# Predictions of a model fitted to DFT for materials that may not exist (not first-principles results)

At the ML-r²SCAN level, the a-SiO₂/a-HfO₂ interface with Ga–Y oxide interlayer (cation ratio 50:50) (remark: a learned potential made the glass; this method failed a lab check; the HfO2 is largely crystalline) shows a Vth change of -0.173 V.
At the ML-r2SCAN+rVV10 level, Cu(001)/S-terminated Ti₂SC(0001) (remark: this method failed a lab check) shows an ideal work of separation of 2.08 J m-2.
According to ML-r²SCAN, Ti₇SnN₈ (space group Fm3̄m) has a ρ(300 K) of 44.8 μΩ cm.
According to ML-r²SCAN, Y₄MnZnGe₂C₂ (space group P4/mmm) has a compression modulus of 96 GPa.
At the ML-HSE06+D3 level, Al₂Sn₄Bi₄PSe₁₄ (space group P2₁/m) shows a predicted E_gap of 0.00 eV.
According to ML-r²SCAN, Ni₃PtCu₂ (101̄1) (space group P3̄m1) has a work function Φ of 4.67 eV.
At the ML-r²SCAN level, Tl₄OCl₆ (space group P6₃mc) (at T = 300 K) shows an isotopically pure κph of 0.34 W/m·K.
At the ML-r2SCAN+rVV10 with HSE06 band edges level, monolayer ZrS2 on Re(10-10) (remark: this method failed a lab check) shows an electron barrier height of 0.69 eV.
According to ML-r2SCAN with HSE06 band edges, the VRh/Si(110) interface, with Ge segregation (remark: this method failed a lab check) has an electron barrier height of 0.57 eV.
At the ML-r2SCAN+rVV10 level, the (10-13) surface of Ti6AlSn (space group P-6m2) shows a work function Φ of 4.00 eV.
According to ML-r²SCAN, TbLu₂Bi₃ (space group P3̄m1) has a ρ(300 K) of 24.6 μΩ cm.
At the ML-r2SCAN+rVV10 level, GaBiSe₃ (001) (space group Pnma) (from the bulk band edges) shows a valence band maximum below the vacuum level of 5.78 eV.